Surrogate-model predictions

tetragonal CdZnTe2 (001) [zincblende (100)] grown on cubic MnO (100) was studied in estimated r2SCAN+rVV10, where its work of separation equals 0.73 J/m².
Within estimated r2SCAN+rVV10, Im-3m Na(100) on I4/mcm Hf2Si(001) is found to have a work of separation of 1.16 J/m².
Within estimated r2SCAN+rVV10, hexagonal HfB2 (11-20) grown on tetragonal YSi2 (001) is found to have a work of separation of 2.89 J/m².
Within estimated r2SCAN+rVV10, CuZn(110) on Nb2C(01−11) (anti-CdI2 structure) (remark: this method has passed no lab check, and failed one on pairs that react) is found to have a work of separation of 2.99 J/m².
Within estimated r2SCAN+rVV10, cubic ZrRh3 (111) grown on cubic LaMg (100) is found to have a work of separation of 3.3 J/m².
Within estimated r2SCAN+rVV10, AlB2-type ThNi2 (10-11) grown on fluorite ThO2 (111) (remark: this method failed a lab check: work of separation) is found to have a work of separation of 1.31 J/m².
Within estimated r2SCAN+rVV10, Fm-3m Au(111) on Pm-3m YB6(111) is found to have a work of separation of 1.94 J/m².
P-31m CaSb2O6(10-12) on Pca21 HfO2(100) was studied in estimated r2SCAN+rVV10, where its work of separation equals 2.11 J/m².
Within estimated r2SCAN+rVV10, orthorhombic Mo2C (101) grown on orthorhombic ZnSiN2 (100) (remark: this method failed a lab check: work of separation) is found to have a work of separation of 2.58 J/m².
Within estimated r2SCAN+rVV10, C15 PrMg2 (100) grown on rhombohedral Ca2PI (10-14) (remark: this method failed a lab check: work of separation) is found to have a work of separation of 1.01 J/m².
Within estimated r2SCAN+rVV10, rhombohedral KLaTe2 (10-14) grown on orthorhombic Cs2P3 (001) is found to have a work of separation of 0.19 J/m².
cubic InP (110) grown on orthorhombic Y3TaO7 (100) was studied in estimated r2SCAN+rVV10, where its work of separation equals 0.93 J/m².